Estimated by a model fitted to DFT

ML-estimated r²SCAN+rVV10 gives the hexagonal CaIn2P2(0001)/cubic K2S(111) interface a work of separation of 0.3 J/m².
ML-estimated r²SCAN+rVV10 predicts that the cubic CaF2(111)/monoclinic LuNbO4(22-1) interface has a work of separation of 1.1 J/m².